# Approximate values from a learned model for known or invented materials (not calculations)

With ML-r2SCAN meta-GGA, we obtain for Bi6WO12 (R-3) a high-frequency dielectric constant ε_∞ (r2SCAN) of 6.0.